# A fitted model's guesses for known or invented materials (not calculations)

Fm-3m KCl(100) on P63/mmc Tm(0001), fit 4; ML-r²SCAN+rVV10 (remark: this method failed a lab check); work of separation per unit area: 0.6 J m-2
film of cubic LaSb (100) on cubic Si (100), coincidence cell 2; ML-r²SCAN+rVV10 (remark: this method failed a lab check); work of separation per unit area: 1.3 J m-2